Surrogate-model predictions

Formula & Functional & Remark & Work of separation per unit area [J m-2] \\
\hline
Im-3m W(100) on Pmn21 AgCu2PS4(010) & ML-estimated r2SCAN+rVV10 & this method failed a lab check: work of separation & 3.19 \\
Ti$_6$O(0001) covered by NdZn(110) & ML-estimated r2SCAN+rVV10 & - & 2.97 \\
MoN(10$\bar{1}$0) covered by Nb$_3$Pt(100) & ML-estimated r2SCAN+rVV10 & - & 4.2 \\
SrHg(111) covered by Hf(10$\bar{1}$1) & ML-estimated r2SCAN+rVV10 & - & 2.03 \\
Li$_3$TaO$_4$(001) covered by SrGa$_4$(112) & ML-estimated r2SCAN+rVV10 & this method failed a lab check: work of separation & 0.81 \\
rhombohedral MoS$_2$(0001) covered by LiBr(110) & ML-estimated r2SCAN+rVV10 & - & 0.21 \\
YGa$_2$(11$\bar{2}$0) covered by IrGe(101) & ML-estimated r2SCAN+rVV10 & - & 2.95 \\
MgPd(111) covered by Ti$_3$InN(111) & ML-estimated r2SCAN+rVV10 & - & 3.11 \\
LaS(100) covered by Rh$_2$P(110) & ML-estimated r2SCAN+rVV10 & - & 2.06 \\
Zn$_2$PN$_3$(100) covered by TiTc(110) & ML-estimated r2SCAN+rVV10 & this method failed a lab check: work of separation & 2.24 \\
Ta(100) covered by Cu(100) & ML-estimated r2SCAN+rVV10 & - & 3.8 \\
Pbcn V2C(010) on P63/mmc Cr2AlC(0001) & ML-estimated r2SCAN+rVV10 & - & 5.33 \\
TiAl$_3$(112) covered by NiSb$_2$(010) & ML-estimated r2SCAN+rVV10 & - & 1.72 \\
LaOBr(001) covered by AlTi$_4$N$_3$(0001) & ML-estimated r2SCAN+rVV10 & this method failed a lab check: work of separation & 0.67 \\
Ba$_4$Sb$_2$O(101) covered by Ru(10$\bar{1}$1) & ML-estimated r2SCAN+rVV10 & this method failed a lab check: work of separation & 1.86 \\
TaNi$_3$(010) covered by Ti$_2$C(110) & ML-estimated r2SCAN+rVV10 & - & 4.45 \\